In₁₁H₁₁CuNO₇ in P-1, triclinic by ML-r²SCAN+rVV10 → electron density of states mass 0.85 m_e
Sr2Ru2Sn2C in C2/m by ML-r2SCAN meta-GGA → elastic constant (C33) 89 GPa